{"compound": "CdS0.25Se0.5625Te0.1875/In0.4375Al0.25Ga0.3125As0.1875Sb0.8125 on AlAs0.1875Sb0.8125(110)", "method": "ML-HSE06 with spin–orbit coupling", "remark": "this method failed a lab check", "barrier height for holes going from CdS0.25Se0.5625Te0.1875 to In0.4375Al0.25Ga0.3125As0.1875Sb0.8125 [eV]": -1.25}